To the reader: each result here is what a machine-learned model estimates the named functional would give, not a calculation or measurement. Some random noise has been added.

Result for the Br–O complex (Br_Si–O_i) in zinc blende SiGe (an ordered alloy), ML-DFT-HSE06 level, binding energy E_b (energy cost of separating the pair) for neutral pair from neutral constituents: 0.9 eV.
At the ML-DFT-HSE06 level, the binding energy of the complex (isolated defects minus complex) for neutral defects for the Naᵢ-Ru_Ge complex in germanium is 0.85 eV.
For the interstitial binding energy (relative to the existing neutral cluster and a distant neutral interstitial, positive if bound) for one Ti atom in an interstitial position attached to a dopant-vacancy complex of composition Ga3V in Ge, the ML-DFT-HSE06 value is 2.6 eV.
In the case of a cluster of two Mg substituted next to a vacancy in silicon (Si) (remark: all defects neutral), the overall binding energy from ML-DFT-HSE06 is 4.09 eV.
Entry for a Ni–S defect pair (NiSi–SGe) in zinc-blende Si<sub>0.5</sub>Ge<sub>0.5</sub> (an ordered alloy): ML-DFT-HSE06 pair binding energy (> 0 is attractive) for neutral pair from neutral constituents = about 2.4 eV.
Modelling B on Si's site next to In on Ge's site in zinc-blende SiGe (F-43m, an ordered alloy) with ML-DFT-HSE06, one finds that the pair binding energy (neutral pair from neutral constituents, positive = bound) is 0.2 eV.
According to ML-DFT-HSE06, the E_bind (> 0 is attractive) for neutral defects for a cobalt–molybdenum defect pair (Co_Si–Moᵢ) in diamond cubic Si (#227) equals about 2.4 eV.
ML-DFT-HSE06 puts the interstitial trapping energy for a vacant site bordered by one Mg in substitutional positions in diamond-cubic Ge with interstitial Mn attached (remark: all defects neutral) at 2.6 eV.
For the sequential binding energy (energy with which the preformed neutral cluster holds one further neutral interstitial) for one F atom in an interstitial position added to the vacancy-dopant cluster N3V in diamond cubic silicon (#227), the ML-DFT-HSE06 value is about 3.6 eV.
The ML-DFT-HSE06 trap binding energy (last interstitial only, all species neutral, positive if trapped) for a monovacancy with three As substituted in its first shell in diamond-cubic Ge with B at an interstitial site attached is 3.3 eV.
With the ML-DFT-HSE06 functional, the pairing energy (neutral defects, > 0 is attractive) for a vacancy of Si next to Sr on Si's site in diamond cubic Si (Fd-3m) works out to 2.9 eV.
Based on ML-DFT-HSE06, the pair binding energy (positive = bound) for neutral pair from neutral constituents for a chromium–zinc defect pair (Cr_{Si}–Zn_{Si}) in zinc-blende Si0.5Ge0.5 (F-43m, atomically ordered alloy) is estimated at 0.16 eV.
